Formula & Symmetry & System & Method & Remark & Formation energy with Fermi level at valence band top (charge -1) [eV] \\
\hline
CaMg(AsO4)F & C2/c & Al on Mg's site, in the growth that favours it most & ML-r2SCAN with HSE06 band edges & further charges may be stable & 7.1 \\
Pm4TeW2O14 & P213 & S on Te's site, in the growth that favours it most & ML-r2SCAN with HSE06 band edges & further charges may be stable & 5.2 \\
CaSc2S4 & Pnma, no. 62 & Ni_Sc center, growth conditions giving the lowest defect formation energy & ML-r2SCAN with HSE06 band edges & further charges may be stable & 1.9 \\
ordered CaSe0.2S0.8 & C2/m, no. 12 & H_i center, growth conditions giving the lowest defect formation energy & ML-r2SCAN with HSE06 band edges & further charges may be stable & 4.2 \\
Mg4V3Zn2Se5S6 & Cmc21, no. 36 & Vac_S center, growth conditions giving the lowest defect formation energy & ML-r2SCAN with HSE06 band edges & further charges may be stable & 3.6 \\
Sr2SeF2 & I4/mmm, no. 139 & La_Sr center, growth conditions giving the lowest defect formation energy & ML-r2SCAN with HSE06 band edges & further charges may be stable & 4.9 \\
BeCdSiP4 & Cc & Ge on P's site, in the growth that favours it most & ML-r2SCAN with HSE06 band edges & further charges may be stable & 1.6 \\
La3ScO6 & P212121, no. 19 & F_O center, growth conditions giving the lowest defect formation energy & ML-r2SCAN with HSE06 band edges & further charges may be stable & 5.6 \\
Bi2O2(SO4) & C2/c & Pb on Bi's site, in the growth that favours it most & ML-r2SCAN with HSE06 band edges & further charges may be stable & 2.0 \\
ordered CdTe0.75Se0.25 & R3m, no. 160 & N_Se center, growth conditions giving the lowest defect formation energy & ML-r2SCAN+rVV10 with HSE06 band edges & further charges may be stable & 3.4 \\
perovskite neodymium gallium oxide & - & Ga_Nd center, growth conditions giving the lowest defect formation energy & ML-r2SCAN with HSE06 band edges & further charges may be stable & 6.5 \\
Sr5P8 & C2/m, no. 12 & As_P center, growth conditions giving the lowest defect formation energy & ML-r2SCAN+rVV10 with HSE06 band edges & further charges may be stable & 2.3 \\
RbSbTeSe & R3m, no. 160 & Ba_Rb center, growth conditions giving the lowest defect formation energy & ML-r2SCAN+rVV10 with HSE06 band edges & further charges may be stable & 2.3 \\
TeSeO4 & Cc, no. 9 & N_Te center, growth conditions giving the lowest defect formation energy & ML-r2SCAN with HSE06 band edges & further charges may be stable & 5.3 \\
Cu2CdSnSe2S2 & C2 & N on Se's site, in the growth that favours it most & ML-r2SCAN with HSE06 band edges & further charges may be stable & 3.5 \\
LaAsS3 & Pnma, no. 62 & As_S center, growth conditions giving the lowest defect formation energy & ML-r2SCAN+rVV10 with HSE06 band edges & further charges may be stable & 2.1 \\
Mg2Si & Fm-3m & Ga on Si's site, in the growth that favours it most & ML-r2SCAN with HSE06 band edges & further charges may be stable & 0.8 \\
BaGe2P2 & P42mc, no. 105 & N_P center, growth conditions giving the lowest defect formation energy & ML-r2SCAN with HSE06 band edges & further charges may be stable & 3.3 \\
AgCuCdSnSe4 & I-4 & F on Se's site, in the growth that favours it most & ML-r2SCAN+rVV10 with HSE06 band edges & further charges may be stable & 2.1 \\
silver(I) orthoborate (Ag3BO3) & P21/c, no. 14 & B_i center, growth conditions giving the lowest defect formation energy & ML-r2SCAN with HSE06 band edges & further charges may be stable & 6.3 \\
ordered Cd0.5Zn0.5S & Cm, no. 8 & S_Cd center, growth conditions giving the lowest defect formation energy & ML-r2SCAN+rVV10 with HSE06 band edges & further charges may be stable & 3.8 \\
LaCuSe2 & P21/c, no. 14 & H_i center, growth conditions giving the lowest defect formation energy & ML-r2SCAN with HSE06 band edges & further charges may be stable & 2.6 \\
LuBiO3 & Pnma & interstitial H, in the growth that favours it most & ML-r2SCAN with HSE06 band edges & further charges may be stable & 4.4 \\